Estimates, from a fitted model

Table. ML-estimated melting temperature [kelvin].
FeSe4SnTl2 | 920
BiS [Fm-3m] | 957
DyGd2O12Sb2V | 1798
CIO | 454
Al9Co2Ni3 | 1388
cubic perovskite CsF3Zn | 1045
IF | 352
CuRb | 567
H3LiS2 [Pbca] | 423
CaCo | 1042
F2HISr2 | 1172
Cs2FeSe4Sn | 1028
CrF6 | 259
CeCs3I6 | 915
LaO | 2674
Ag2CdGeO4 | 1171